Si2SbPt8 (space group Pm-3m, cubic); ML-r²SCAN; plasma energy 3.34 eV
Mg15Be2CdC9 (space group Fdd2); ML-r²SCAN; high-frequency relative permittivity 8.4
glassy Ta0.52Ga0.24Al0.13Bi0.11O2.02; ML-r2SCAN+rVV10 (remark: a learned potential made the glass); energy of formation -2.69 eV per atom
boron phosphide (BP) (space group F-43m, cubic); ML-GW (G₀W₀@r2SCAN); predicted energy gap 2.17 eV
Sr2Au3Fe4Ga (space group P-4m2, tetragonal); ML-r²SCAN; plasma energy 2.79 eV
film of fcc Cu (110) on tetragonal CuAlS2 (101); ML-r2SCAN+rVV10 (remark: this method failed a lab check); work per unit area to separate the interface into two free surfaces 1.47 J/m²
CsSbSe2 (space group C2/c), neutral Sb vacancy, Sb-rich; ML-r2SCAN+rVV10; E_form 2.01 eV
amorphous Hf75Co25 oxynitride with 34% N; ML-r2SCAN+rVV10 (remark: a learned potential made the glass); mass density (ρ) 9.24 g/cm³
Hf2Ge2TeSe (space group P4mm, tetragonal); ML-r2SCAN+rVV10; bulk modulus 77 GPa
LaTi4ZnSn2BiO14 (space group P-1, triclinic); ML-HSE06; predicted energy gap 2.78 eV
Pt2CuGa(112) slab (space group I4/mmm, tetragonal); ML-r²SCAN; adsorption energy E_ads of H at the r2SCAN level -0.57 eV
monolayer GaTe on Mg(0001); ML-r2SCAN+rVV10; unrelaxed interfacial cleavage energy 0.23 J/m²
P-6m2 WC(10-11) on Fm-3m MgO(100); ML-r2SCAN+rVV10 with HSE06 band edges (remark: this method failed a lab check); n-type SBH 2.59 eV
RbAuO2 (space group Cmcm); ML-r²SCAN (remark: without LO-TO splitting); top zone-centre optical mode 620 cm^-1
Pm-3m NdZn(110) on P63/mmc CuAlO2(11-20); ML-r2SCAN+rVV10 (remark: this method failed a lab check); work per unit area to separate the interface into two free surfaces 1.82 J/m²
CaPtAs2 (space group P2/m, monoclinic); ML-r²SCAN; bulk modulus 76 GPa
LaScO3/SrSnO3 on Ba0.5Ca0.5Hf0.75Ge0.25O3(001); an ML model of a dielectric-dependent hybrid + SOC (remark: this method failed a lab check); VBO (LaScO3 − SrSnO3) 0.71 eV
HfGe8Si7 (space group F-43m, cubic), interchange of one Ge atom and one Hf atom, charge: 0; ML-r²SCAN; ΔE for site exchange of a nearby atom pair 1.52 eV
Fm-3m TiN(100) on R-3c LaAlO3(10-14); ML-r2SCAN+rVV10 with HSE06 band edges (remark: this method failed a lab check); n-type SBH 0.76 eV
LaCu3S3 (space group P-31m, trigonal); ML-r²SCAN; predicted energy gap 1.38 eV
Y2CuSr16 (space group R3m); ML-r²SCAN; plasma energy 1.40 eV
LiCoV2O7 (space group Cc, monoclinic); ML-r2SCAN+U; predicted energy gap 1.93 eV
Al0.375Ga0.625P0.5Sb0.5/GaSb0.25As0.75 on GaSb(001); ML-HSE06 + SOC (remark: this method failed a lab check); CBO (GaAs0.75Sb0.25 − Al0.375Ga0.625P0.5Sb0.5) -0.54 eV
glassy Te0.62Si0.22S0.16; ML-r2SCAN+D3 (remark: a learned potential made the glass); ΔE_f -0.09 eV per atom
magnesium gallate (MgGa2O4) (space group R3m, rhombohedral); ML-HSE06; predicted energy gap 4.30 eV
interface between La (111) and zircon-type ScPO4 (100); ML-r2SCAN+rVV10 with HSE06 band edges; n-type SBH 1.34 eV
SiMoO4 (space group P21, monoclinic); ML-HSE06; predicted energy gap 1.19 eV
amorphous ZrO2–crystalline Ta3NbC4 interface; ML-r²SCAN (remark: a learned potential made the glass); work of separation with slabs frozen at the interface geometry 2.01 J/m²
R-3m Sr2NI(10-14) on Pbam Bi2Al4O9(001), fit 2; ML-r2SCAN+rVV10 (remark: this method failed a lab check); work per unit area to separate the interface into two free surfaces 0.77 J/m²
glassy hafnium aluminum barium oxynitride (Al/(Hf+Al+Ba) = 0.26, Ba/(Hf+Al+Ba) = 0.17, N/(N+O) = 0.35); ML-r2SCAN+rVV10 (remark: a learned potential made the glass); Young modulus 115 GPa
Sr2AgIn6 (space group P-3m1, trigonal); ML-HSE06; predicted energy gap 0.00 eV
Li2Si4Bi2TeO15 (space group Pm, monoclinic), Li on the Te site (Li_Te); ML-HSE06 (remark: further charges may be stable); (0/-1) thermodynamic transition level above the valence band edge 1.24 eV